Predictions of a model fitted to DFT for possibly hypothetical materials

When Ru2Ta3TiW9 (#107) is calculated with ML-r2SCAN meta-GGA, the d(log moment)/d(log volume) is 6.40.
When AlIrRh2 (#123) is calculated with ML-r2SCAN meta-GGA, the elastic stiffness constant C44 is 177.3 GPa.